compound  space group  method  m$_e$* [m₀]
Cd$_2$O$_4$Sn  Cmmm  ML-DFT (r2SCAN)  0.195
K2SnF6·H2O  Fddd  ML-DFT (r2SCAN)  0.71
LiRaSb  P63/mmc  ML-r2SCAN+rVV10  0.37
Zn21MoSe17S7  I4  ML-r2SCAN+rVV10  2.33
C$_{10}$H$_{10}$ClNO$_3$  P$\bar{1}$  ML-r2SCAN+rVV10  7.3
AgNaO$_3$Sr$_2$  P$\bar{1}$  ML-DFT (r2SCAN)  0.81
PbAc2I2  P-3m1  ML-r2SCAN+rVV10  0.37
Pa3Cd4TeCl18F6  Pnma  ML-r2SCAN+U+rVV10  26.4
F$_6$Fr$_3$Ga  Fm$\bar{3}$m  ML-r2SCAN+U  0.39
Ag$_2$FrNaS$_2$  R$\bar{3}$m  ML-r2SCAN+rVV10  0.37
La2HfTe2Se3  P4bm  ML-HSE06 with spin-orbit coupling where it matters, over all directions  0.40
Ba$_3$N$_3$Sc  Cmce  ML-r2SCAN+rVV10  0.78
AlIn$_2$O$_6$Pb  R3  ML-r2SCAN+U  1.19
As$_4$Cr$_2$KRbS$_{14}$  P2$_1$/c  ML-DFT (r2SCAN)  7.0
Li$_3$Se$_4$Si  P$\bar{1}$  ML-r2SCAN+rVV10  0.81
ClF$_2$Pu  Cmcm  ML-r2SCAN+U  17.7
EuReH9  P63/mmc  ML-r2SCAN+rVV10  1.04
TmBi2O4Br  P4/mmm  ML-DFT (r2SCAN)  0.271
Cl$_5$N$_2$Sr$_4$  Immm  ML-r2SCAN+rVV10  4.9
BiGaO$_3$  P2$_1$3  ML-DFT (r2SCAN)  1.01
CdFeO$_8$Sc$_4$  Cm  ML-r2SCAN+U  0.74
fresnoite-type Na$_2$O$_8$P$_2$V  -  ML-r2SCAN+U  22.2
As$_2$I$_2$PtSe  Pm  ML-r2SCAN+rVV10  0.34
F$_5$HfK  Amm2  ML-DFT (r2SCAN)  3.0